{"formula": "BiOCl", "sg": "P4/nmm", "xc": "ML-r2SCAN+rVV10", "predicted band gap volume deformation potential [eV]": 0.92}
{"formula": "MgV2O2F8", "sg": "C2/m", "xc": "ML-r2SCAN+rVV10", "predicted band gap volume deformation potential [eV]": 0.30}
{"formula": "Mg2FePO6", "sg": "R3", "xc": "ML-r2SCAN+U", "predicted band gap volume deformation potential [eV]": -1.64}
{"formula": "MgZnMo2F12", "sg": "R-3", "xc": "ML-r2SCAN+U", "predicted band gap volume deformation potential [eV]": -0.02}
{"formula": "MnC12N4H8Se2Br2", "sg": "P-1", "xc": "ML-r2SCAN+rVV10", "predicted band gap volume deformation potential [eV]": 1.23}
{"formula": "CaGe7P12", "sg": "R-3", "xc": "ML-DFT (r2SCAN)", "predicted band gap volume deformation potential [eV]": -0.33}
{"formula": "AgAsSe3", "sg": "C2/m", "xc": "ML-r2SCAN+rVV10", "predicted band gap volume deformation potential [eV]": 0.82}
{"formula": "Cu3PSe3Te", "sg": "Cm", "xc": "ML-DFT (r2SCAN)", "predicted band gap volume deformation potential [eV]": -1.33}
{"formula": "SrMn(TaO4)2", "sg": "P-3", "xc": "ML-r2SCAN+U", "predicted band gap volume deformation potential [eV]": -2.28}
{"formula": "AgSnTaO5", "sg": "C2/c", "xc": "ML-DFT (r2SCAN)", "predicted band gap volume deformation potential [eV]": -0.78}
{"formula": "CsEr2Cu3S5", "sg": "R3", "xc": "ML-DFT (r2SCAN)", "remark": "4f levels left out", "predicted band gap volume deformation potential [eV]": 0.93}
{"formula": "Rb4Sn4PbS2O10", "sg": "P21/c", "xc": "ML-DFT (r2SCAN)", "predicted band gap volume deformation potential [eV]": -2.28}